1. InMoO4 (space group P-3m1): ML-r²SCAN+U estimated E_gap 3.55 eV
2. Ta2NbAsPW (space group C2/c): ML-DFT (r2SCAN) estimated E_gap 0.00 eV